Output of a DFT surrogate for possibly hypothetical materials:

We ran ML-HSE06 on a learned potential's paths on silver vacancy hopping in AgCr2O8Sc in I-4m2, no. 119 (ion charge: 3, path: the easiest) and found that its E_m is 1.53 eV.